* HgCdTe<sub>2</sub>(001) [zincblende (100)] covered by tantalum diarsenide (20-1): ML-r2SCAN+rVV10 with HSE06 band edges (remark: this method failed a lab check) electron barrier -0.01 eV
* rubidium selenide (111) covered by yttrium tetraboride (100): ML-r2SCAN+rVV10 with HSE06 band edges (remark: this method failed a lab check) electron barrier 0.28 eV
* ferroelectric orthorhombic zirconia(100) covered by tungsten disilicide (001): ML-r2SCAN+rVV10 with HSE06 band edges (remark: this method failed a lab check) electron barrier 1.19 eV
* AlInP<sub>2</sub>(100) [zincblende (110)] covered by silver subfluoride (10-10): ML-r2SCAN+rVV10 with HSE06 band edges (remark: this method failed a lab check) electron barrier 1.60 eV
* Pm-3m NdCd(100) on I-42m Ag2BaGeS4(100): ML-r2SCAN+rVV10 with HSE06 band edges (remark: this method failed a lab check; 4f levels left out) electron barrier 0.57 eV
* zinc orthostannate (100) [spinel (110)] covered by tungsten mononitride (0001): ML-r2SCAN+rVV10 with HSE06 band edges (remark: this method failed a lab check) electron barrier -0.01 eV
* indium phosphide (111)B covered by thallium(0001): ML-r2SCAN+rVV10 with HSE06 band edges (remark: this method failed a lab check) electron barrier 0.55 eV
* barium magnesium niobate (11-20) covered by α-W(111): ML-r2SCAN+rVV10 with HSE06 band edges (remark: this method failed a lab check) electron barrier 0.33 eV
* Fm-3m ScAs(100) on I4/m Ba2CaWO6(110): ML-r2SCAN+rVV10 with HSE06 band edges (remark: this method failed a lab check) electron barrier 0.62 eV
* RbHoS<sub>2</sub>(10-14) covered by zirconium monosilicide (010): ML-r2SCAN+rVV10 with HSE06 band edges (remark: this method failed a lab check; 4f levels left out) electron barrier 1.03 eV
* SrMg<sub>2</sub>N<sub>2</sub>(0001) covered by NdGa<sub>2</sub>(0001): ML-r2SCAN+rVV10 with HSE06 band edges (remark: this method failed a lab check; 4f levels left out) electron barrier 1.41 eV
* zirconium diselenide (0001) covered by ErMg(110): ML-r2SCAN+rVV10 with HSE06 band edges (remark: this method failed a lab check; 4f levels left out) electron barrier 0.13 eV
* MgPSe<sub>3</sub>(0001) covered by TaIr<sub>3</sub>(110): ML-r2SCAN+rVV10 with HSE06 band edges (remark: this method failed a lab check) electron barrier 1.70 eV
* TiPtGe(100) covered by iridium oxide (100): ML-r2SCAN+rVV10 with HSE06 band edges (remark: this method failed a lab check) electron barrier 1.27 eV
* AlInN<sub>2</sub>(010) [wurtzite (10-10)] covered by CaAg(001): ML-r2SCAN+rVV10 with HSE06 band edges (remark: this method failed a lab check) electron barrier 0.80 eV
* I41/amd Sn(100) on P-43m Cu3TaS4(110): ML-r2SCAN+rVV10 with HSE06 band edges (remark: this method failed a lab check) electron barrier 1.58 eV